Approximate values: calculated results with some random noise added.

At the approximate r²SCAN level, the segregation energy at the deepest site for the Mo(Cr) alloy at 550 K is -0.7 eV.
We report the approximate HSE06 + SOC electron barrier from the first layer into the second for ZnS0.0625Se0.9375/ZnSe0.875Te0.125 on GaAs(001) as about 0.34 eV.
For a system consisting of P in place of As at the interface of AlAs on GaAs(001) (1.56×10¹⁴ per cm²), the approximate HSE shift of the band offsets (AlAs less GaAs) is about -0.01 eV.
Turning to diffusion of Cu-site Si via Cu vacancies in fcc Cu, the approximate r²SCAN vacancy formation energy amounts to about 1.38 eV.
The short answer is that the approximate PBE0 binding energy (positive if they attract) (Hf_Ge(0) + v_O(+2) → Hf_Ge–v_O(+2)) for the Hf–vacancy complex (Hf_Ge–V_O) in α-quartz GeO2 is 0.92 eV.
In the case of BN on MoTeSe, the electron barrier from the lower sheet into the upper from approximate r²SCAN+rVV10 with HSE06 band edges is about 2.74 eV.
At the approximate r²SCAN level, the shift of the band offsets (GaP less Si) for Ge substituting for Si at the interface between GaP and the Si(001) substrate (1.69×10¹⁴ per cm²) is -0.02 eV.
Going by approximate r²SCAN, the unrelaxed work of separation for the interface between crystalline Os3Zr and a-HfO2, with 2 interfacial O atoms per nm² (remark: a learned potential made the glass) should be about 3.58 J/m².
We consider C incorporated on Ge or Si sites at the boundary between the Si0.75Ge0.25 layer and the underlying Si(110) (1.19×10¹⁴ per cm²) (remark: the alloy is an ordered stand-in), for which the approximate r²SCAN segregation energy (from the interior of Si) is about -0.11 eV.
If approximate r²SCAN is used for the N–Ta complex (N_O–Ta_Hf) in hafnium zirconium oxide (HfZrO4) (Pc, an ordered alloy) (remark: the host may rearrange around N_O–Ta_Hf(+6); N_O–Ta_Hf(+6) may not be converged; the host may rearrange around N_O(+5); N_O(+5) may not be converged), the resulting binding energy (positive if they attract) (N_O(+5) + Ta_Hf(+1) → N_O–Ta_Hf(+6)) is about -0.5 eV.
Approximate HSE puts the metastable transition level above valence band (-3/-4) for the Si–W complex (Si_Hf–W_Hf) in hafnium zirconium oxide (HfZrO4) (Pc, an ordered alloy) (remark: some electrons of Si_Hf–W_Hf(-3) may be the host's own) at 4.91 eV.
Applied to diffusion of Si-site S via Si vacancies in 3C-SiC (neutral charge state, unpaired electrons: 2), approximate HSE gives the migration barrier (in all three dimensions) as 5.20 eV.
Turning to N on O's site next to a vacancy of Mg in MgO (Fm-3m) (remark: N_O–v_Mg can rearrange into a lower defect), the approximate HSE metastable transition level below conduction band (0/-1) amounts to about 4.83 eV.
With exchange and correlation described by approximate r²SCAN+rVV10, the work of separation for rhombohedral Sb2Te3(0001) on a rhombohedral Sr2NBr(10-11) substrate is 0.39 J/m².
Entry for F on O's site next to Fe on Ga's site in beta-Ga2O3 (C2/m): approximate HSE transition level below conduction band (+2/+1) = 4.1 eV.
Result for diffusion of Ni-site Co via Ni vacancies in fluorite-type NiSi2 (remark: The final single points moved r2SCAN's barrier by +0.30 eV, so it depends on the k-points, or on which electronic state a run finds; In r2SCAN the search met a form with two or more host atoms on other elements' sites, 2.0 eV under the path's top; The r2SCAN search in 96 sites also met a path whose top is at only about 3.0 eV), approximate r²SCAN level, top of the highest hop in which the guest moves: about 4.54 eV.
